Estimates from a network trained on simulations for materials that may not exist.

compound & symmetry & functional & result \\
\hline
Ba3Mg4ZrVAg5 & P4mm & ML-DFT-r2SCAN & CIE 1976 lightness 81.8 \\
Na₃InGaPt₂ & Imm2 & ML-DFT-r2SCAN & ε2^inter(1 eV) 25.6 \\
HoCSe & P4/n & ML-DFT-r2SCAN & B/G 2.12 \\
MgAl₂Se₄ & I4̄ & ML-DFT-r2SCAN & Debye temperature TD 269 K \\
CaB₂S₄ & Cccm & ML-DFT-r2SCAN & e⁻ polaron eff. mass 0.72 m_e \\
Cu3Mn4S8 & R3m & ML-DFT-r2SCAN & volume scaling exponent of the magnetic moment 0.61 \\
TlK₃Sn₂Cl₈ & P1 & ML-DFT-HSE06 & estimated band gap with SOC 3.67 eV \\
octalithium plumbate & R3̄ & ML-DFT-HSE06 & estimated Eg^dir (with SOC) 4.25 eV \\
magnesium metasilicate & Pnma & ML-DFT-r2SCAN & F_vib including zero-point energy at 600 K 21 meV per atom \\
KTlGa₂Bi₄S₁₀ & P2₁/m & ML-DFT-r2SCAN & hole effective mass along c 1.43 m_e \\
YNpO₄ & P2/c & ML-r²SCAN shifted to the HSE06 gap & direct absorption onset at α = 1 μm⁻¹ 2.59 eV \\
Im-3m Nb(110) on I4/mmm SnF4(001) & - & ML-r²SCAN+rVV10 & minimum distance across the interface d_min 2.05 Å \\